Surrogate-model predictions for possibly hypothetical materials (not simulated directly):

Within ML-GW (G0W0 from r²SCAN), BaNi4O8 in R-3m is found to have an estimated band gap of 1.0 eV. CdLu$_2$Se$_4$ in Imma was studied in ML-DD-r²SCANH with spin-orbit coupling, where its estimated band gap equals 2.1 eV. Ag$_6$RuMn in C2/m was studied in ML-DFT-HSE06, where its estimated band gap equals 0.0 eV. Within ML-DFT-HSE06, SiH$_8$N$_3$O$_4$AsS in P3m1 is found to have an estimated band gap of 5.2 eV. CuNa$_2$PS$_4$ in I$\bar{4}$ was studied in an ML model of an optimally tuned hybrid with spin-orbit coupling, where its estimated band gap equals 4.0 eV. Within ML-DFT-HSE06, ZnKAsSe$_3$ in P2$_1$/m is found to have an estimated band gap of 1.8 eV. Within ML-DFT-HSE06, C$_{16}$H$_{28}$CuCl$_4$O$_{14}$ in P$\bar{1}$ is found to have an estimated band gap of 3.3 eV. AlZn$_2$CuS$_4$ in I$\bar{4}$ was studied in ML-HSE06 with spin-orbit coupling, where its estimated band gap equals 3.1 eV. Within ML-DFT-HSE06, Pu$_3$SrRb$_2$O$_{12}$ in P$\bar{1}$ is found to have an estimated band gap of 2.5 eV. Within ML-DD-RSH-CAM with spin-orbit coupling, Ag$_2$ErAs$_3$Se$_9$ in Pnma (remark: 4f levels left out) is found to have an estimated band gap of 1.5 eV. Within ML-DFT-HSE06, potassium hexafluorotechnetate(IV) in P$\bar{3}$m1 is found to have an estimated band gap of 4.4 eV. Within ML-DFT-HSE06, IrLiS$_2$ in C2/m is found to have an estimated band gap of 2.1 eV. SnInSb in P6$_3$mc was studied in ML-HSE06+D3, where its estimated band gap equals 0.0 eV. Within ML-DFT-HSE06, SrK$_2$Br$_4$ in Pbam is found to have an estimated band gap of 5.5 eV. Within ML-DFT-HSE06, Sc$_3$VSi in R3m is found to have an estimated band gap of 0.0 eV. SrLaMgAs$_4$Pt$_3$ in P$\bar{4}$m2 was studied in ML-DFT-HSE06, where its estimated band gap equals 0.0 eV.